Surrogate-model predictions

compound, functional, remark, work per unit area to separate the interface into two free surfaces [J m⁻²]
Ti5Si3(10-10)/BaSnF6(01-12), ML-estimated r2SCAN+rVV10, this method failed a lab check: work of separation, 3.68